ML estimates

TaGaO3(100) (Pnma) with a cubic HfO2(111) overlayer by ML-r2SCAN+rVV10 (remark: this method failed a lab check) => work of separation 1.14 J/m²
K2C2O4 (P2_1/c), Au_O, at the allowed chemical potentials that minimize its formation energy by ML-r2SCAN with HSE06 band edges (remark: further charges may be stable) => formation energy with Fermi level in mid gap 2.90 eV
4H-SiC–amorphous B0.7Si0.3ON0.43 interface by ML-r2SCAN with hybrid band edges (remark: a learned potential made the glass; this method failed a lab check) => electron barrier 3.38 eV
NiSb2 on a ZnS(110) substrate by ML-r²SCAN => interface energy 1.00 J/m²